Surrogate-model predictions

| formula | method | remark | work of separation [J/m²] |
|---|---|---|---|
| trigonal CaZn2P2 (10-11)/cubic Mg2Si (111) stack | surrogate r²SCAN+rVV10 | - | 0.9 |
| zircon-type HfSiO4 (100)/half-Heusler TmNiSb (110) stack | surrogate r²SCAN+rVV10 | - | 1.6 |
| orthorhombic CoB (210)/monoclinic Ni3Sn4 (001) stack | surrogate r²SCAN+rVV10 | - | 2.7 |
| Ca(111) on ZrO2(001) (tetragonal zirconia structure) | surrogate r²SCAN+rVV10 | this method failed a lab check: a work of adhesion's change between two substrates | 1.6 |